Rough figures, taken from calculations and perturbed at random

compound	symmetry	system	theory	remark	result
bixbyite Sc₂O₃	-	migration of the F_O–V_O pair, +3 charge state	approximate r2SCAN	The guest and the vacancy have formal charges of one sign, so they may repel, and be kept together only by the definition	migration barrier for 3D percolation 0.97 eV
ordered Hf₀.₅Zr₀.₅O₂	Pc	(Al_Zr + Ga_Hf) complex, compositionally ordered alloy	approximate HSE06	some electrons of Al_Zr–Ga_Hf(-4) may be the host's own; the host may rearrange around Al_Zr–Ga_Hf(-4); some electrons of Ga_Hf(-3) may be the host's own; the host may rearrange around Ga_Hf(-3)	pair binding energy for Al_Zr¹⁻ + Ga_Hf³⁻ -> (Al_Zr–Ga_Hf)⁴⁻ (positive means attraction) 0.71 eV
β-Ga₂O₃	-	(Li_Ga + Liᵢ) complex	approximate HSE06	-	(0/1-) defect level above the top of the valence band 1.6 eV
baddeleyite-type HfO₂	-	(N_O + Ta_Hf) complex	approximate HSE06	-	pair binding energy for Fermi energy at the conduction band edge (positive means attraction) -0.4 eV
α-Al₂O₃	R-3c	(V_Al + V_O) complex	approximate HSE06	v_Al can rearrange into a lower defect	pair binding energy for V_Al²⁻ + V_O²⁺ -> (V_Al–V_O)⁰ (positive means attraction) 2.7 eV
4H-SiC	-	(B_Si + Sc_Si) complex	approximate HSE06	-	(0/1-) defect level above the top of the valence band 1.21 eV
zinc-blende GaAs	F-43m	Cu on Ga's site next to S on As's site	approximate HSE06	-	(0/1-) defect level below the bottom of the conduction band 1.07 eV
wurtzite GaN	P63mc	Fe on Ga's site next to Li on Ga's site	approximate HSE06	-	(1-/2-) defect level above the top of the valence band 1.13 eV